At the ML-r2SCAN+rVV10 level, ML InSe contacted by TiC (100) shows an energy per unit area to separate the interface into unrelaxed slabs of 0.36 J/m^2.